Estimates from a network trained on simulations

When sodium thioarsenate (Pnma, #62) is calculated with ML-r2SCAN+SOC, the conduction band spin splitting parameter α$_c$ is 0.0000 eV Å.

We ran ML-HSE06+SOC on the Al$_{0.875}$Ga$_{0.125}$N–ZnO heterointerface, (10−10) orientation, at the in-plane lattice constant of GaN and found that its estimated band gap of Al$_{0.875}$Ga$_{0.125}$N is 4.22 eV.

We ran ML-r2SCAN+rVV10 on ThAgCsO$_3$ (Cmcm, #63) and found that its estimated minimum vertical gap between the valence and conduction bands is 3.07 eV.

We ran ML-hybrid DFT (HSE06) on Hg$_2$Sn$_2$K$_3$CsS$_8$ (Pc, #7) and found that its estimated minimum vertical gap between the valence and conduction bands is 2.94 eV.